Compound, Space group, System, Functional, Remark, Result
sodium magnesium silicide (Na₂MgSi), P-43m, V(Na), ML-HSE, further charges may be stable, transition level above valence band (0/-1) 0.0 eV
yttrium protactinium palladium nitride (Y₂Pa₃Pd₃N₅), Ibam, -, ML-r²SCAN, -, energy of formation -1.5 eV per atom
In2Pt6Sn, P-3m1, -, ML-r²SCAN, -, plasma frequency 4.6 eV
cerium nickel aluminum germanide (Ce₂NiAl₄Ge₂), I4/mmm, (112)-oriented surface, ML-r²SCAN, -, work function 3.8 eV
calcium vanadium oxide (CaV₃O₆), P4₂/nmc, -, ML-r2SCAN+U, -, bulk modulus 197 GPa
In (indium), Fm-3m, dilute limit of Cu doping, ML-r²SCAN, -, heat of solution from its element 0.7 eV
Sr2ZrO4, Pna21, interstitial Co, "an ML model of the study of a defect (r2SCAN, against HSE06's band edges)", further charges may be stable, "defect's formation energy in mid-gap, under the growth that favours it 2.5 eV"
Fm-3m PtIn₂(110)/P4/nmm Ba₂OTe(001), -, -, ML-r2SCAN+rVV10, this method failed a lab check, work of separation 0.6 J/m²
"amorphous tin-germanium-selenium-sulfur (6 at.% Sn, 22 at.% Ge, 49 at.% Se and 23 at.% S)", -, -, ML-r2SCAN with HSE06's shift, a learned potential made the glass; this method failed a lab check, predicted Tauc gap 1.7 eV
ZrAl3 on ZnO(10-10), -, -, ML-r2SCAN with HSE06 band edges, this method failed a lab check, electron barrier -0.3 eV
GeTe₂S₆, C2/c, at T = 300 K, ML-r²SCAN, -, isotopically pure lattice thermal conductivity 0.9 W/(m K)
Li4F, R-3m, -, ML-r²SCAN, -, shear modulus 10 GPa
tantalum iron platinum silicide (Ta₂FePtSi₂), I-42d, "V(Si), defect formation energy minimized over growth conditions", ML-r2SCAN with HSE06 band edges, further charges may be stable, formation energy with Fermi level in mid gap 4.3 eV
a-Si₃₁.₄La₂.₁Sr₁.₈O₅₈.₉N₅.₈, -, -, an ML model of a learned potential, -, density 2.7 g/cm³
CaNi2Ge2, I4/mmm, (102) surface, an ML model of the study of adsorption in HSE06+D4 (starting from r2SCAN's structures), -, adsorption energy of OH by HSE06+D4 -1.2 eV
Ge6S7, Cmcm, "S vacancy, in the growth that favours it most", ML-r2SCAN+rVV10 with HSE06 band edges, further charges may be stable, formation energy with Fermi level in mid gap 1.4 eV